ML-r2SCAN predicts that TlScTeSeO8 (space group P-3m1, #164) has a conduction-band effective mass of 0.70 m_0. ML-r2SCAN gives PdSr3O6 (space group R-3, #148) a shear modulus of 29.2 GPa. ML-r2SCAN gives RhMnZr4 (space group P4/mcc, #124) a compression modulus of 107 GPa. an ML model of a dielectric-dependent hybrid + spin-orbit coupling gives K0.5Ag0.5Nb0.75Sb0.25O3/AgNbO3 on SrZr0.25Hf0.75O3(001) (remark: this method failed a lab check) a VBO (first layer relative to the second layer) of -0.52 eV. ML-r2SCAN+rVV10 gives a (1 1 -3) slab of Ni5F2 (space group C2/c, #15) a surface energy of 1.15 J/m2. ML-HSE06 predicts that amorphous As48Se52 (remark: a learned potential made the glass) has a predicted energy gap excluding band tails of 2.11 eV. ML-r2SCAN with HSE06 band edges predicts that Mn on Sc's site in BaSc2Si3O10 (space group P21/m) (remark: further charges may be stable) has a (0/-) charge transition level above the VBM of 3.28 eV. ML-r2SCAN+rVV10 gives amorphous W19.7Al8.5O71.8 (remark: a learned potential made the glass) an energy of formation of -2.44 eV/atom. ML-r2SCAN+rVV10 with HSE06 band edges predicts that the Immm Sr2PdO3 (001)/F-43m AlSb (110) interface has a VBO (film relative to the substrate) of -1.17 eV. ML-r2SCAN+rVV10 with HSE06 band edges gives a Pm-3n Nb3Te (110)/F-43m ZnS (110) stack (remark: this method failed a lab check) an electron injection barrier of 1.25 eV. ML-r2SCAN+rVV10 predicts that Pbcn W2C (010) deposited on Pm-3m CoAl (110) (remark: this method failed a lab check) has a work of separation W_sep of 4.36 J/m2. ML-r2SCAN+rVV10 with HSE06 band edges predicts that the Ima2 Sr2In2O5 (100)/P6_3mc GaN (10-10) interface has a VBO (film relative to the substrate) of 0.77 eV. an ML model of a dielectric-dependent hybrid + spin-orbit coupling gives the interface of LaInO3 with NaNbO3 on a (001) PbZrO3 substrate (remark: this method failed a lab check) a CBO (second layer relative to the first layer) of -1.78 eV. ML-r2SCAN+rVV10 with HSE06 band edges predicts that a R-3m PtTe (0001)/Fm-3m CaO (100) stack (remark: this method failed a lab check) has an electron injection barrier of 4.19 eV. ML-r2SCAN gives a (1 0 0) slab of VFeO4 (space group I4_1/amd, #141) (from the bulk band edges) an ionisation energy of 8.04 eV. ML-r2SCAN gives a neutral Ba vacancy in paraelectric Al2BaO4 (Ba-rich) an E_form of 10.58 eV. ML-r2SCAN gives Ir5RhNb2 (space group Pbam, #55) a predicted band gap of 0.00 eV. ML-r2SCAN+rVV10 predicts that amorphous GeTeSe (atomic ratio Ge:Te:Se = 24:42:34) (remark: a learned potential made the glass) has a mass density of 4.88 g/cc. ML-r2SCAN with HSE06 band edges predicts that a Bi vacancy in Bi2Ag2SeS3 (space group Imm2, #44) (remark: further charges may be stable) has a (0/-) charge transition level above the VBM of 0.00 eV. ML-r2SCAN+rVV10 predicts that VON (space group Cc, #9) has a predicted band gap of 0.97 eV. ML-r2SCAN predicts that ZnAl6Si (space group Pmm2, #25) has a compression modulus of 90 GPa. ML-r2SCAN and r2SCAN+rVV10 predicts that AgLaBaTeO2 (space group Cmcm, #63) has an ε_s of 17.0. ML-r2SCAN+U+rVV10 gives ZnMnBr6 (space group P-31m) a valence-band hole effective mass of 1.97 m_0. ML-r2SCAN+rVV10 predicts that LuCeGeCl2 (space group P3m1, #156) has a conduction-band effective mass of 0.45 m_0.